A fitted model's guesses for real and hypothetical materials (not simulated directly):

crystal; symmetry; case; functional; result
In2Cd2Te5; C2; -; ML-r²SCAN+rVV10; DOS effective mass m*_DOS (holes) 0.96 mₑ
BiSc2La3S9; P-3; neutral point defect V_{S}; ML-r²SCAN+rVV10; change in net magnetic moment per vacancy 0.002 Bohr magnetons
Cs2Zr7GeI18; R-3; -; ML-r²SCAN+rVV10 shifted to the HSE06 gap; birefringence in the long-wavelength limit 0.035
Y8PtSe4S3; R-3m; -; ML-r²SCAN+rVV10; N(EF) 0.384 per eV per atom